Machine-learning estimates, not calculations

Pm-3m VIr3(110) on P213 RuGe(110) | ML-estimated r²SCAN+rVV10 (remark: this method failed a lab check: work of separation) | work of separation: 4.37 J/m²
hexagonal Er(10-10)/hexagonal Re(0001) interface | ML-estimated r²SCAN+rVV10 | work of separation: 3.85 J/m²
orthorhombic ZrGe(001)/trigonal Sb₂Te(0001) interface | ML-estimated r²SCAN+rVV10 | work of separation: 0.92 J/m²
orthorhombic RuB₂(110)/tetragonal CoPt(001) interface | ML-estimated r²SCAN+rVV10 | work of separation: 4.59 J/m²